Machine-learning estimates, not calculations

silicon, substitutional As on the Si sublattice paired with a Mn_i interstitial by ML-HSE06 -> E_B (neutral) 0.36 eV
m-HfO2, substitutional Sn on the Hf site and Cu substituting for Hf side by side by ML-predicted HSE06 -> binding energy (positive if they attract) (Fermi level at the host's own trapped hole's level) 0.14 eV
4H-SiC (P63mc), complex of gold replacing a silicon atom and fluorine substituting for carbon by ML-estimated HSE06 -> stabilization energy of the pair in Au_Si(-1) + F_C(+2) → Au_Si–F_C(+1) 3.68 eV
zinc-blende InP (F-43m), substitutional Se on the P site adjacent to one Cl atom in place of a host P atom by surrogate HSE06 -> binding energy (positive if they attract) (Cl_P(0) + Se_P(+1) → Cl_P–Se_P(+1)) 0.16 eV
Ge-I, Al substituting for Ge and a single In atom replacing Ge side by side by ML-HSE06 -> binding energy evaluated at the valence band's top -0.12 eV
bulk 2H-WSe2, 1NN complex of Br at a site normally held by Se with the H_i defect by estimated HSE06 -> binding energy with pair and constituents neutral 0.16 eV
β-Ga2O3 (C2/m), substitutional Re on the Ga site and B at a site normally held by Ga on neighbouring sites by estimated HSE06 -> association energy for B_Ga(0) + Re_Ga(+2) → B_Ga–Re_Ga(+2) 0.32 eV
wurtzite BeO (P63mc), single C atom replacing O next to interstitial H by estimated HSE06 -> reaction energy gain for C_O(+2) + H_i(+1) → C_O–H_i(+3) -0.13 eV